# Values estimated by a neural network for possibly hypothetical materials (not simulated directly)

Calculations on Ca$_4$MgPdSi$_2$ (I4/mcm) with ML-r2SCAN yield an elastic modulus (E) of 74 GPa.